Formula  Space group  Case  Method  Remark  Result
NiRuAl4  P2/c  Ni migration by the interstitial mechanism, charge: 2, path: the easiest  ML-r2SCAN on a learned potential's paths  -  migration barrier 0.87 eV
tetragonal MgAs4(100)/SnSe(010) (Cmcm) interface  -  -  ML-r2SCAN+rVV10 with HSE06 band edges  -  valence offset (film less substrate) -0.33 eV
Cl5VY  P-1, no. 2  -  ML-r2SCAN+U+rVV10  -  predicted band gap 2.67 eV
AlSSbSe2  P-6m2, no. 187  -  ML-r2SCAN+D4  -  predicted band gap 0.91 eV
orthorhombic FeAl3Si2(001)/tetragonal Cu2CdGeSe4(001)  -  -  ML-r2SCAN+rVV10  this method failed a lab check  work of separation 1.76 J/m²
AuSn2Ti  Immm, no. 71  (1 0 3) slab  ML-DFT (r2SCAN)  -  work function 4.31 eV
Cd8Ga7AlP8S8  P1  (130) surface  ML-DFT (r2SCAN)  -  surface energy 0.63 J/m2
Ca4Mg8O23Pb6  P21/m, no. 11  -  ML-r2SCAN+U  -  mean electron effective mass 0.56 m_e
Hf28.9Zr4.9Al1.4O54.4N10.4 glass  -  -  ML-r2SCAN with HSE06's shift  a learned potential made the glass; this method failed a lab check  predicted Tauc gap 4.01 eV
K4PuCu2SiF16  C2/m  -  ML-hybrid DFT (HSE06)  -  predicted band gap 4.11 eV
MnPd4Ta3  R-3m  neutral Ta vacancy, Ta-rich  ML-DFT (r2SCAN)  -  formation energy 1.63 eV
C2F7HfO6Sr2Y  P21, no. 4  F-site vacancy  ML-DD-RSH-CAM  further charges may be stable  transition level above valence band (+1/0) 7.99 eV